To the reader: each result here is what a machine-learned model estimates the named functional would give, not a calculation or measurement. Some random noise has been added.

Estimated binding energy (positive if they attract) (between neutral defects) for the Cu_Ge–Hf_Ge center in diamond-cubic Ge (ML-estimated HSE06): 1.5 eV.
The relaxed work of separation (impurity left on the energetically preferred surface) for Ru(0001) on Sr-terminated SrSnO3(010) (orthorhombic perovskite structure) with 13.3 atoms/nm² of hydrogen trapped beneath the film (remark: this method failed a lab check: a work of adhesion's change between two substrates), according to ML-estimated r2SCAN+rVV10, is 1.0 J/m².
Our ML-estimated HSE06 estimate of the E_bind (neutral pair from neutral constituents, energy cost of separating the pair) for an aluminum-on-silicon substitution adjacent to a chromium-on-silicon substitution (Al_Si–Cr_Si) in zincblende Si0.5Ge0.5 (ordered arrangement of the alloy atoms) is 0.3 eV.
With the ML-estimated r2SCAN functional, the bulk-to-interface segregation energy for one tantalum atom in an interstitial position at the Ge(001) face beneath a layer of ZrGa2 (relaxed from COD 1522709) (remark: an idealized interface) works out to -3.2 eV.
The ML-estimated HSE06 data give the E_bind for neutral pair from neutral constituents (energy cost of separating the pair) for the complex formed by a vacant O site and the Mn interstitial in InGaZnO₄ (P2/m, ordered alloy structure) as about 1.4 eV.
